Estimates for ideal, clean interfaces

With estimated r2SCAN+rVV10, we obtain for the La(001)–Ti-terminated 312 MAX-type Ti3AlC2(0001) interface (remark: this method has passed no lab check, and failed one on pairs that react) a work of separation of 2.4 J/m2.
With estimated r2SCAN+rVV10, we obtain for Sb2S3(100) covered by CoGe2(111) (remark: this method failed a lab check: work of separation) a work of separation of 0.6 J/m2.